Surrogate-model predictions

| crystal | method | remark | work of separation [J/m²] |
|---|---|---|---|
| tetragonal ZrAl₃ (001) on cubic LaPt₂ (100) | ML-r2SCAN+rVV10 | - | 3.53 |
| cubic TiC (100) on CsCl-type SmRh (110) | ML-r2SCAN+rVV10 | - | 2.54 |
| P63/mmc Co(0001) on Fddd Sc2S3(001) | ML-r2SCAN+rVV10 | this method failed a lab check: work of separation | 1.47 |
| orthorhombic Hf₃AlN (010) on tetragonal Sn (110) | ML-r2SCAN+rVV10 | - | 2.94 |
| hexagonal BaAgP (10-10) on cubic InAs (110) | ML-r2SCAN+rVV10 | - | 0.8 |
| tetragonal FePt (101) on tetragonal MnAl (001) | ML-r2SCAN+rVV10 | - | 4.13 |
| P63/mmc C(0001) on P63/mmc WSe2(0001) | ML-r2SCAN+rVV10 | this method failed a lab check: work of separation | 0.34 |
| tetragonal PaAs₂ (001) on chalcopyrite MgGeP₂ (110) | ML-r2SCAN+rVV10 | this method failed a lab check: work of separation | 1.12 |
| body-centered tetragonal In (110) on tetragonal Ir₃Si (001) | ML-r2SCAN+rVV10 | - | 3.28 |
| hexagonal Hf (0001) on tetragonal ThOS (001) | ML-r2SCAN+rVV10 | this method failed a lab check: work of separation | 2.28 |
| Fm-3m VH2(110) on Fd-3m LaNi2(110) | ML-r2SCAN+rVV10 | - | 2.78 |
| P63/mmc TaS2(0001) on Pbam Y4C5(110) | ML-r2SCAN+rVV10 | - | 1.68 |
| fcc Pd (110) on monoclinic Sr₂Ru₃O₁₀ (10-1) | ML-r2SCAN+rVV10 | - | 2.24 |
| cubic TbHg (111) on tetragonal CoPt (100) | ML-r2SCAN+rVV10 | - | 4.03 |
| NiAl(110) on RuO2(110) (rutile structure) | ML-r2SCAN+rVV10 | this method has passed no lab check, and failed one on pairs that react | 2.78 |
| orthorhombic ScGe (010) on orthorhombic PtSi (100) | ML-r2SCAN+rVV10 | - | 2.67 |
| cubic Ir (100) on tetragonal InGaSb₂ (100) [zincblende (110)] | ML-r2SCAN+rVV10 | this method failed a lab check: work of separation | 3.28 |
| hexagonal Ti₂InN (0001) on orthorhombic Y₃Ge₄ (001) | ML-r2SCAN+rVV10 | - | 3.48 |
| fluorite-type PtIn₂ (111) on trigonal ZrTe₂ (0001) | ML-r2SCAN+rVV10 | - | 0.64 |
| orthorhombic Pd₃S (001) on β-KBiS₂ (11-20) | ML-r2SCAN+rVV10 | this method failed a lab check: work of separation | 1.22 |
| trigonal SnSe₂ (0001) on tetragonal BaTiO₃ (100) | ML-r2SCAN+rVV10 | - | 0.51 |
| R-3m Y2C(10-14) on Fm-3m K2S(110) | ML-r2SCAN+rVV10 | this method failed a lab check: work of separation | 0.76 |
| hexagonal NbSi₂ (10-10) on cubic TlBr (110) | ML-r2SCAN+rVV10 | this method failed a lab check: work of separation | 1.21 |
| hexagonal Zr₅Al₃C (10-10) on cubic Fe (100) | ML-r2SCAN+rVV10 | - | 4.12 |